Estimates, from a fitted model

For each compound: ML-estimated atomic volume [Å³ per atom]; ML-estimated bulk modulus [GPa]
YH5Si6O8 | 14.0 27
Zn7Na2Se4O14Br4 | 16.6 39
BCrF4 | 12.5 32
AgSb2PS4 | 24 28
Pt3Gd7 (P6_3mc) | 27 63
Cu2Cs2GeS4 | 25 28
NiBr0.3Cl1.7 | 21 24
Li2SrGe2 | 21 39
As3Si2S8I | 26 14
Ba2F7IZn2 | 17.5 51
CsCd11.7In1.3 (Fm-3c) | 25 40
DyNaGe2O6 | 13.2 90
NbPd2PO11 | 14.9 37
Cr2Se2O9 | 12.4 63
KBa4CuO10C2 | 15.5 64
CuTmSe2Te8 (P2/c) | 30 33
NaGaS2 | 22 36
Te4Cu9 (P2_1/c) | 18.2 71
Sr7Bi4S13 | 26 49
HfNa2H2OF5 | 12.3 40
Ni16Sr7 | 17.2 80
La0.2Pr0.8Rh2Si2 | 17.1 130
VBiSe2S8 | 24 18
BaKCO3F | 17.0 45